Properties predicted by machine learning for materials that may not exist.

* Er2Ge2O7 in C2/m, (111) surface: ML-r²SCAN surface formation energy 1.2 J m⁻²
* Pd2Te in Pnma, (001) surface: ML-r²SCAN surface formation energy 0.5 J m⁻²